Predictions of a model fitted to DFT (not calculations):

Q: What does ML-r2SCAN meta-GGA give for PbFCl-type NdSeF?
A: The r2SCAN high-frequency relative permittivity is 6.17.

Task: estimate the ML-r2SCAN meta-GGA result for tetragonal LaInN2O8 in I-4.
Answer: electron effective mass m* 1.43 m_e

Q: What does an ML model of a dielectric-dependent hybrid + SOC give for LaSc0.75Lu0.25O3/Sr0.5Ca0.5Sn0.25Ti0.75O3 on BaSnO3(001) (remark: this method failed a lab check)?
A: The conduction-band edge of Sr0.5Ca0.5Sn0.25Ti0.75O3 above that of LaSc0.75Lu0.25O3 is -2.61 eV.

Task: estimate the ML-r2SCAN meta-GGA result for orthorhombic In2BeS4(100) surface in Pnma.
Answer: ionization potential (IP) 6.68 eV

Task: estimate the ML-r2SCAN meta-GGA result for the V_In× defect in trigonal ordered In0.125Al0.875N in P321 (In-rich).
Answer: E_form 5.49 eV

Q: What does ML-r²SCAN+rVV10 give for triclinic Al2DyPBr6 in P-1?
A: The electron effective mass m* is 1.49 m_e.

Task: estimate the ML-r²SCAN+U on a learned potential's paths result for O migration by the vacancy mechanism in Ni5HfO4(BO3)2 in Pnma (charge: 2, path: the easiest).
Answer: diffusion barrier 1.06 eV

Q: What does ML-r²SCAN+rVV10 give for monoclinic Rb2Ge6SbTe10As(40-3) surface in C2/c?
A: The specific surface energy is 0.28 J/m2.